Estimated by a model fitted to DFT

formula	symmetry	system	functional	result
monoclinic ZrO2	-	As_Zr substitution paired with Si in place of one Zr atom	ML-predicted HSE06	stabilization energy of the pair in As_Zr(-3) + Si_Zr(0) → As_Zr–Si_Zr(-3) 0.69 eV
4H-SiC	P63mc	single Cl atom replacing Si with a single Na interstitial as its nearest neighbour	estimated HSE06	binding energy of the pair in charge state -2 2.1 eV
bixbyite Sc2O3	-	single C interstitial with substitutional Ca on the Sc site as its nearest neighbour	ML-HSE06	binding energy associated with Ca_Sc(-1) + C_i(+1) → Ca_Sc–C_i(0) 0.56 eV
hafnon, HfSiO4	-	Mn on Si's site next to Nb on Hf's site	estimated HSE06	reaction energy gain for Mn_Si(-1) + Nb_Hf(+1) → Mn_Si–Nb_Hf(0) 1.01 eV